Neural-network predictions for real and hypothetical materials

ML-r²SCAN+rVV10 gives monoclinic La4SbPTe2 (space group P2/m) a highest plasma frequency of 3.4 eV.
ML-r²SCAN+U gives monoclinic MoAl2NiO6 (space group C2/c) a predicted least direct gap slope with log volume of 0.0 eV.
ML-r2SCAN gives monoclinic GaZn2Dy2 (space group C2/m) an interband ε2 (1 eV) of 37.
ML-r2SCAN gives tetragonal NiMnYN2 (space group I-4m2) a width of hyperbolic range of 0.00 eV.
ML-r2SCAN gives Ta4Nb5Pt2 (space group P-1) a rms Fermi velocity of 3.4 ×10⁵ m/s.
ML-r2SCAN predicts that triclinic Ag6InV4Ba6 (space group P-1) has an elastic constant (C12) of 22 GPa.
ML-r²SCAN+rVV10 gives hexagonal SnZnRu2 (space group P63/mmc) a size of the spin polarisation at Fermi level of 13 %.
ML-r²SCAN+rVV10 and r²SCAN gives Cu2BeSiS4 (space group I-42m) a strongest infrared line of 503 cm-1.
ML-r2SCAN predicts that tetragonal AlRh2La2 (space group P4/mbm) has a sunlight absorbed by an opaque piece of 40 %.
ML-r2SCAN predicts that ZrCu2Al (space group R-3m) has a unscreened plasma energy of free electrons of 4.2 eV.
ML-r2SCAN predicts that orthorhombic PtSr (space group Pnma) has a Debye temperature of 190 K.
ML-r2SCAN gives hexagonal MoNb2B6 (space group P6/mmm) a highest plasma frequency of 7.3 eV.
ML-r2SCAN predicts that tetragonal ordered Mg0.8Zn0.2 (space group I4/m) has a daylight through a 10 nm film of 19 %.
ML-r2SCAN gives orthorhombic AuCu3Ba4 (space group Pmm2) an interband ε2 (1 eV) of 25.
ML-r2SCAN predicts that tetragonal Mo8Nb6Zr3 (space group P4/mmm) has a transverse sound speed of 2.4 km/s.
ML-r2SCAN gives AlSb (space group Pm-3n) a r2SCAN gap without the coupling of 1.3 eV.